Estimates from a network trained on simulations for known or invented materials (not first-principles results).

ML-DFT (r2SCAN) gives Zn2Cu2Sn4SeS in I-4m2 a formation energy per atom of -0.18 eV atom⁻¹. ML-DFT (r2SCAN) gives CoPd$_{11}$Si$_4$ in Pm, monoclinic a formation energy per atom of -0.52 eV atom⁻¹. ML-r²SCAN+rVV10 gives monoclinic Tl3Ca2US6 in C2/m, No. 12 a formation energy per atom of -1.49 eV atom⁻¹. ML-r²SCAN+rVV10 predicts that Ca$_3$HgTe$_8$ in R$\bar{3}$, rhombohedral has a formation energy per atom of -0.92 eV atom⁻¹. ML-DFT (r2SCAN) gives MgNi4Si in Cmmm a formation energy per atom of -0.32 eV atom⁻¹. ML-rev-vdW-DF2 gives LuBi2O4F in P4/mmm a formation energy per atom of -2.30 eV atom⁻¹. ML-DFT (r2SCAN) gives ZrMo$_2$C$_3$ in I4/mmm, tetragonal a formation energy per atom of -0.26 eV atom⁻¹. ML-DFT (r2SCAN) gives YAuSi in P-62m a formation energy per atom of -0.85 eV atom⁻¹.